A machine-learned model estimated all of the following values to approximate the stated functional; they are not calculations or measurements. Some random noise has been added.

Within surrogate r2SCAN, the segregation energy (negative when the best interface site is more stable than a site inside the semiconductor) for substitutional nitrogen at the ZrGe/Ge(100) interface (remark: an idealized interface) comes to about -3.1 eV.
Modelling the Sc_i defect at the Si(110) face beneath a layer of ZrVSi (remark: an idealized interface) with surrogate r2SCAN, one finds that the bulk-to-interface segregation energy is about -1.8 eV.
Checked the surrogate r2SCAN segregation energy for the GdSi (FeB type)/Si(110) heterointerface hosting an extra lithium atom between lattice sites (remark: an idealized interface) and got about -0.09 eV.
Estimated energy of segregation (dopant at the optimal interface site minus dopant in the semiconductor) for a substitutional aluminum atom at the interface between Sc2Pt (relaxed from COD 2106085) and Si(110) (remark: an idealized interface) (surrogate r2SCAN): about -1.21 eV.
In the surrogate r2SCAN description of Zr2Cu (relaxed from COD 1524981) on Si(111) with fluorine at an interstitial site at the interface (remark: an idealized interface), the interfacial segregation energy (energy at the preferred interface site, taking the semiconductor interior as zero) is about -1.8 eV.
If you need the interfacial segregation energy for one nickel atom in an interstitial position at the interface that Si(100) forms with Pt2Sn3 (remark: an idealized interface), surrogate r2SCAN gives about -0.9 eV.
We consider the NiGe (MnP type)/Ge(111) interface with one cobalt atom in an interstitial position (remark: an idealized interface), for which the surrogate r2SCAN segregation energy (energy change on moving the dopant from inside the semiconductor to its most stable interface site) is -1.79 eV.
Going by surrogate r2SCAN, the dopant segregation energy (positive if the dopant prefers the semiconductor interior to every interface site) for interstitial iron at the interface between TiN and Si(110) (remark: an idealized interface) should be about -2.43 eV.
The entry for substitutional aluminum at the Ge(100) face beneath a layer of Mg (hcp) (remark: an idealized interface) records the surrogate r2SCAN segregation energy (minimum dopant energy over interface sites minus its energy within the semiconductor) as -0.5 eV.
This section concerns an interface between a-Y2O3 and SiGe(100) containing boron at an interstitial site (remark: an idealized interface; a learned potential made the glass), whose segregation energy (final minus initial energy as the dopant leaves the semiconductor interior for the best interface site) in surrogate r2SCAN is about -1.52 eV.
Next is the Li_i defect at the interface of Be on SiGe(100) (remark: an idealized interface), where surrogate r2SCAN puts the bulk-to-interface segregation energy at -0.8 eV.
